Machine-learning estimates, not calculations

Compound, Symmetry, System, Method, Remark, (+1/0) thermodynamic transition level above the valence band edge [eV]
HfO2, Pca21, Lu on Hf's site next to P on Hf's site, ML-DFT-HSE06, shallow levels aren't counted, 0.63
InP (indium phosphide), -, vanadium interstitial complexed with a carbon interstitial, ML-DFT-HSE06, shallow levels aren't counted, 1.05